Surrogate-model predictions for real and hypothetical materials:

ML-r2SCAN+rVV10 run on Mo8MgK14Cl28F22 (space group I4/mmm, no. 139) finished: average electron effective mass = 17 m0
ML-r2SCAN+rVV10 run on Ba2IBr3 (space group R-3m) finished: average electron effective mass = 0.7 m0
ML-r2SCAN+U+rVV10 run on Ni(NH2SO3)2·4H2O (space group P-1, no. 2) finished: average electron effective mass = 37 m0
ML-r2SCAN meta-GGA run on TiSc2SrS6 (space group Pnma, no. 62) finished: average electron effective mass = 2.0 m0